Surrogate-model predictions

{"compound": "wurtzite ZnO", "space_group": "P6₃mc", "system": "Ga–Fe defect pair (Ga_Zn–Fe_Zn)", "method": "estimated DFT-HSE06", "binding energy of the complex ((Fe_Zn–Ga_Zn)• from Fe_Zn× + Ga_Zn•, isolated defects minus complex) [eV]": 0.02}
{"compound": "α-Al₂O₃", "space_group": "R-3c", "system": "H–Y defect pair (Hᵢ–Y_Al)", "method": "ML-DFT-HSE06", "remark": "shallow levels aren't counted", "(+/-) level relative to the valence band maximum [eV]": 5.42}
{"compound": "hexagonal GaN", "system": "Mg–Cl defect pair (Mg_Ga–Cl_N)", "method": "ML-DFT-HSE06", "binding energy of the complex (EF at the VBM, isolated defects minus complex) [eV]": 1.24}
{"compound": "h-BN", "system": "Sb–Nb defect pair (Sb_B–Nb_B)", "method": "ML-DFT-HSE06", "remark": "shallow levels aren't counted", "(+/0) level relative to the valence band maximum [eV]": 2.78}
{"compound": "c-Si", "system": "Zn–Al defect pair (Zn_Si–Al_Si)", "method": "ML-estimated DFT-HSE06", "binding energy of the complex (neutral pair from neutral constituents, isolated defects minus complex) [eV]": 1.17}
{"compound": "beta-Ga2O3", "space_group": "C2/m", "system": "Nb on Ga's site next to Zr on Ga's site", "method": "estimated DFT-HSE06", "remark": "shallow levels aren't counted", "(3+/2+) level relative to the valence band maximum [eV]": 2.46}
{"compound": "α-quartz SiO2", "space_group": "P3221", "system": "Be on Si's site next to interstitial Cu", "method": "ML-estimated DFT-HSE06", "binding energy of the complex ((Be_Si–Cuᵢ)• from Be_Si× + Cuᵢ•, isolated defects minus complex) [eV]": 3.18}
{"compound": "BeO", "space_group": "P6₃mc", "system": "interstitial I (Iᵢ) diffusion, wurtzite, q = -1", "method": "ML-predicted DFT-r2SCAN", "migration barrier [eV]": 1.92}
{"compound": "β-Si3N4", "space_group": "P63/m", "system": "Ag on Si's site next to O on N's site", "method": "surrogate DFT-HSE06", "binding energy of the complex ((Ag_Si–O_N)′′′′ from Ag_Si′′′ + O_N′, isolated defects minus complex) [eV]": -0.18}
{"compound": "ZrO₂", "space_group": "P4₂/nmc", "system": "interstitial Ti (Tiᵢ) diffusion, tetragonal, q = +2", "method": "ML-predicted DFT-HSE06", "migration barrier [eV]": 2.08}
{"compound": "ZB InP", "system": "Hf–As defect pair (Hf_In–As_In)", "method": "ML-estimated DFT-HSE06", "remark": "shallow levels aren't counted", "(3+/2+) level relative to the valence band maximum [eV]": 0.28}
{"compound": "4H-SiC", "space_group": "P6₃mc", "system": "Sc–O defect pair (Sc_Si–O_C)", "method": "ML-predicted DFT-HSE06", "remark": "shallow levels aren't counted", "(0/-) level relative to the valence band maximum [eV]": 2.76}
{"compound": "zincblende GaP", "system": "Sn–C defect pair (Sn_Ga–C_Ga)", "method": "ML-DFT-HSE06", "remark": "shallow levels aren't counted", "(2+/0) level's depth below the conduction band minimum [eV]": 1.05}
{"compound": "zincblende GaAs", "space_group": "F-43m", "system": "As–vacancy defect pair (Asᵢ–V_Ga)", "method": "ML-predicted DFT-HSE06", "remark": "shallow levels aren't counted", "(0/-) level's depth below the conduction band minimum [eV]": 0.75}
{"compound": "ZnTe", "space_group": "F-43m", "system": "interstitial Sr (Srᵢ) diffusion, zinc-blende, q = +2", "method": "ML-estimated DFT-HSE06", "migration barrier [eV]": 1.29}
{"compound": "AlN", "space_group": "P6₃mc", "system": "interstitial Cr (Crᵢ) diffusion, wurtzite, q = +1", "method": "ML-estimated DFT-r2SCAN", "migration barrier [eV]": 1.81}
{"compound": "zincblende ZnSe", "system": "Mn–Li defect pair (Mn_Zn–Li_Zn)", "method": "ML-predicted DFT-HSE06", "remark": "shallow levels aren't counted", "(-/2-) level relative to the valence band maximum [eV]": 2.38}
{"compound": "ceria (CeO2)", "space_group": "Fm-3m", "system": "Te on O's site next to Zn on Ce's site", "method": "ML-estimated DFT-HSE06", "binding energy of the complex ((Te_O–Zn_Ce)•••• from Te_O•••• + Zn_Ce×, isolated defects minus complex) [eV]": 4}
{"compound": "rutile GeO₂", "space_group": "P4₂/mnm", "system": "Cu–C defect pair (Cuᵢ–C_O)", "method": "surrogate DFT-HSE06", "binding energy of the complex (neutral pair from neutral constituents, isolated defects minus complex) [eV]": 3.03}
{"compound": "zincblende BAs", "system": "Ni–I defect pair (Niᵢ–I_As)", "method": "ML-predicted DFT-HSE06", "binding energy of the complex ((I_As–Niᵢ)× from I_As× + Niᵢ×, isolated defects minus complex) [eV]": 0.17}
{"compound": "monoclinic HfO2", "space_group": "P21/c", "system": "In on Hf's site next to Y on Hf's site", "method": "estimated DFT-HSE06", "binding energy of the complex (neutral pair from neutral constituents, isolated defects minus complex) [eV]": 1.06}
{"compound": "C", "space_group": "Fd-3m", "system": "Fe–S defect pair (Feᵢ–S_C)", "method": "estimated DFT-HSE06", "binding energy of the complex (EF at midgap, isolated defects minus complex) [eV]": 0.54}
{"compound": "rutile TiO₂", "space_group": "P4₂/mnm", "system": "Na–Cl defect pair (Na_Ti–Cl_O)", "method": "ML-estimated DFT-HSE06", "remark": "shallow levels aren't counted", "(0/2-) level relative to the valence band maximum [eV]": 0.84}
{"compound": "cubic GaSb", "system": "H–Ti defect pair (Hᵢ–Ti_Ga)", "method": "ML-predicted DFT-HSE06", "remark": "shallow levels aren't counted", "(2+/0) level relative to the valence band maximum [eV]": 0.05}